| crystal | symmetry | method | remark | result |
|---|---|---|---|---|
| Rb₄K₃CsF₈ | R3̄m | ML-r²SCAN | - | electron DOS mass mde 0.51 m_e |
| BaCdFeF₇ | P2/c | ML-r2SCAN+U | - | phonon free energy Fph(600 K) -114 meV/atom |
| AgMg(110) on YOF(0001) (rhombohedral oxyfluoride structure) | - | ML-r2SCAN+rVV10 | this method failed a lab check | wetting angle 126 ° |
| Zr₂CoZn₆ | P3̄m1 | ML-r²SCAN | - | cell volume per atom 15.5 Å³ per atom |
| Y8NP3Se4 | R-3m | ML-r2SCAN+rVV10 | - | elastic constant C12 46 GPa |
| Cu₆AlGa₈ | Pccm | ML-r²SCAN | - | width of the hyperbolic frequency range 0.000 eV |
| Sc₆Mn₆Ga₃Si₁₃ | Cm | ML-r²SCAN | - | transverse elastic wave velocity vt 4.38 km/s |
| Hf2MgAgMo4AuO | I4/mmm | ML-r²SCAN | - | longitudinal elastic wave velocity (vl) 5.03 km/s |
| Sc₄Mg₃Sn | P6₁22 | ML-r²SCAN | - | ε2^inter(2 eV) 15.2 |
| paralaurionite (Pb(OH)Cl) | - | ML-r2SCAN+rVV10 | - | ω_max 3768 cm⁻¹ |
| Ca4Ga2Al | R-3m | ML-r²SCAN | - | plasmonic figure of merit −ε′/ε″ at 633 nm 0.25 |
| HfGe | P213 | ML-r²SCAN | - | calculated density 11.1 g/cm3 |